Surrogate-model predictions

{"compound": "ferroelectric orthorhombic HfO₂", "system": "nearest-neighbor Be_Hf–Cu_Hf pair", "method": "surrogate DFT-HSE06", "remark": "shallow levels aren't counted", "transition level (-4/-3) above E_v [eV]": 2.44}